Estimates, from a fitted model

Regarding TeNi7, its ML-estimated formation enthalpy is -0.13 eV/atom.